Values estimated by a neural network for possibly hypothetical materials (not first-principles results):

According to ML-r2SCAN+rVV10, Ru3Y2LaCa3 in Pmmm has an interband ε_2 at 5 eV of 4.62.
According to ML-r²SCAN, Fe6Rh2W in P-6m2 has an interband ε_2 at 5 eV of 8.9.
At the ML-r²SCAN level, V3La8NS4 in R-3m shows an interband ε_2 at 5 eV of 5.87.
According to ML-r²SCAN, Cu2IrRu in R3m has an interband ε_2 at 5 eV of 6.36.
According to ML-r²SCAN, Al5CdP in P4/mmm has an interband ε_2 at 5 eV of 3.11.
At the ML-r²SCAN level, PtPdBa2Ge6 in R-3m shows an interband ε_2 at 5 eV of 7.18.
According to ML-r²SCAN, Zn8In4Sr in I4/mmm has an interband ε_2 at 5 eV of 2.34.
According to ML-r²SCAN, Zn9Ni2Ho3 in Immm has an interband ε_2 at 5 eV of 7.22.
According to ML-r²SCAN, Mg3Ta in I4/mmm has an interband ε_2 at 5 eV of 6.22.
According to ML-r²SCAN, SiLaMg14 in P-6m2 has an interband ε_2 at 5 eV of 1.45.
At the ML-r²SCAN level, Al2In4Sr in Immm shows an interband ε_2 at 5 eV of 2.95.
According to ML-r²SCAN, Zn15Ga4Ag7Ir15 in P21/m has an interband ε_2 at 5 eV of 8.14.
According to ML-r²SCAN, Be3Rh4Nb in P4/mmm has an interband ε_2 at 5 eV of 10.1.
At the ML-r2SCAN+rVV10 level, Sr10Sb4O3 in I4/mmm shows an interband ε_2 at 5 eV of 7.22.
According to ML-r²SCAN, Zn5Pt2Sc4 in P2/m has an interband ε_2 at 5 eV of 8.10.
At the ML-r²SCAN level, Cu2Ga4Zn3Al3Ba2 in P-4m2 shows an interband ε_2 at 5 eV of 5.23.